Machine-learning estimates, not calculations

N-terminated Ti3AlN(001)/potassium(110) interface / ML-predicted r²SCAN+rVV10 (remark: this method has passed no lab check, and failed one on pairs that react) / work of interfacial separation per unit area: 0.67 J m⁻²
Pm-3m LuMg(110) on P42/mnm TaO2(100) / ML-predicted r²SCAN+rVV10 / interface separation energy: 2.14 J m⁻²
fcc rhodium(110) with an orthorhombic CaAg(001) overlayer / ML-predicted r²SCAN+rVV10 / interface separation energy: 3.13 J m⁻²
I-42d ZnSnP2(110) on P3121 Se(10-10) / ML-predicted r²SCAN+rVV10 / interface separation energy: 0.37 J m⁻²
cubic SrHg(100) with a tetragonal yttrium disilicide (001) overlayer / ML-predicted r²SCAN+rVV10 / interface separation energy: 1.96 J m⁻²
monoclinic Nb2Se(001) with a hexagonal LiPd(0001) overlayer / ML-predicted r²SCAN+rVV10 / interface separation energy: 1.78 J m⁻²
hexagonal beryllium(0001) with a cubic Ba3SnO(111) overlayer / ML-predicted r²SCAN+rVV10 / interface separation energy: 1.78 J m⁻²
rhombohedral PdCoO2(0001) with an orthorhombic titanium monosilicide (001) overlayer / ML-predicted r²SCAN+rVV10 / interface separation energy: 4.86 J m⁻²
cubic Sr3SnO(100) with a cubic scandium monoselenide (100) overlayer / ML-predicted r²SCAN+rVV10 / interface separation energy: 0.8 J m⁻²
P-421c Pd4S(100) on Fm-3m NiSi2(110) / ML-predicted r²SCAN+rVV10 / interface separation energy: 3.53 J m⁻²
Pm-3n Mo3Ga(100) on Fm-3m Ir(100) / ML-predicted r²SCAN+rVV10 / interface separation energy: 5.38 J m⁻²
cubic PtSn2(111) with a cubic cobalt monosilicide (111) overlayer / ML-predicted r²SCAN+rVV10 / interface separation energy: 2.15 J m⁻²
Si-terminated titanium silicon carbide (0001)/gallium(010) interface / ML-predicted r²SCAN+rVV10 (remark: this method has passed no lab check, and failed one on pairs that react) / work of interfacial separation per unit area: 2.12 J m⁻²
tetragonal lead tetrafluoride (001) with a cubic zinc diselenide (100) overlayer / ML-predicted r²SCAN+rVV10 / interface separation energy: 0.93 J m⁻²
hexagonal ruthenium(0001) with a monoclinic Pd5B2(201) overlayer / ML-predicted r²SCAN+rVV10 / interface separation energy: 3.82 J m⁻²
tetragonal Mo3B2(100) with a bcc chromium(110) overlayer / ML-predicted r²SCAN+rVV10 / interface separation energy: 4.65 J m⁻²
Pm-3m CoGa(111) on Pm-3m TbZn(110) / ML-predicted r²SCAN+rVV10 / interface separation energy: 3.55 J m⁻²
Cmcm CrB(111) on Im-3m Na(110) / ML-predicted r²SCAN+rVV10 / interface separation energy: 1.49 J m⁻²
Pm-3m ScPt(111) on I4/mmm Th2N2Te(101) / ML-predicted r²SCAN+rVV10 (remark: this method failed a lab check: work of separation) / interface separation energy: 1.52 J m⁻²
Zr(0001) on Ni2Si(100) (Co2Si structure) / ML-predicted r²SCAN+rVV10 (remark: this method has passed no lab check, and failed one on pairs that react) / work of interfacial separation per unit area: 4.21 J m⁻²
Fm-3m VN(100) on P-6m2 LiPd(10-10) / ML-predicted r²SCAN+rVV10 / interface separation energy: 2.12 J m⁻²
hexagonal zirconium diboride (10-11) with a cubic LuPd(110) overlayer / ML-predicted r²SCAN+rVV10 / interface separation energy: 2.77 J m⁻²
cubic carbon(110) with a hexagonal tantalum disilicide (10-10) overlayer / ML-predicted r²SCAN+rVV10 (remark: this method failed a lab check: work of separation) / interface separation energy: 4.37 J m⁻²
I4/mmm TaNi2(001) on Pnma PtSi(100) / ML-predicted r²SCAN+rVV10 / interface separation energy: 4.07 J m⁻²
defect chalcopyrite zinc aluminum selenide (100) with a tetragonal Cr5B3(001) overlayer / ML-predicted r²SCAN+rVV10 (remark: this method failed a lab check: work of separation) / interface separation energy: 2.18 J m⁻²
orthorhombic titanium monosilicide (210) with a rhombohedral LiPb(10-11) overlayer / ML-predicted r²SCAN+rVV10 / interface separation energy: 1.29 J m⁻²
P63/mcm Hf5Ge3(10-10) on P2/c YTaO4(001) / ML-predicted r²SCAN+rVV10 (remark: this method failed a lab check: work of separation) / interface separation energy: 2.23 J m⁻²
tantalum disilicide (10−11)/silver(001) interface / ML-predicted r²SCAN+rVV10 (remark: this method has passed no lab check, and failed one on pairs that react) / work of interfacial separation per unit area: 2.26 J m⁻²
P63/mmc Cd(10-10) on Pnma GaO2H(100) / ML-predicted r²SCAN+rVV10 (remark: this method failed a lab check: work of separation) / interface separation energy: 0.42 J m⁻²
P6222 NbGe2(10-10) on Fm-3m Pt(111) / ML-predicted r²SCAN+rVV10 / interface separation energy: 3.96 J m⁻²
orthorhombic barium hydride (001) with a rhombohedral silver indium oxide (01-12) overlayer / ML-predicted r²SCAN+rVV10 / interface separation energy: 1.21 J m⁻²
rhombohedral bismuth(0001) with a tetragonal niobium arsenide (101) overlayer / ML-predicted r²SCAN+rVV10 / interface separation energy: 0.81 J m⁻²